Compound & Space group & System & Functional & Remark & Result \\
\hline
La$_4$NiTi$_2$N$_7$ & P4$_2$/mmc & - & ML-r2SCAN & - & shear modulus G 61 GPa \\
YTa$_2$C$_3$ & C2/m & (131)-oriented surface & ML-r2SCAN & - & work function 3.22 eV \\
CuZn(110) in contact with barium oxide (110) (rock salt type) & - & - & ML-r²SCAN+rVV10 with HSE06 band edges & - & Schottky barrier height for electrons 0.77 eV \\
niobium-tin/silicon(001), with interfacial Zr & - & - & ML-r²SCAN with HSE06 band edges & this method failed a lab check & Schottky barrier height for electrons 0.32 eV \\
GaN & P-3c1 & (0001)-oriented surface & ML-RPBE & - & RPBE ΔE$_{ads}$(*H) -0.19 eV \\
Ca$_2$MgWO$_6$ & Fm-3m & V$_{O}$ & ML-r²SCAN with HSE06 band edges & further charges may be stable & (+/0) thermodynamic transition level above the valence band edge 3.97 eV \\
Hf$_2$Nb$_9$Tc & Pmma & - & ML-r2SCAN & - & ω$_p$ 5.20 eV \\
Cu$_3$TiO$_4$ & P2/m & - & ML-PBEsol+U & without LO-TO splitting & highest-frequency Γ mode without LO–TO splitting 734 cm⁻¹ \\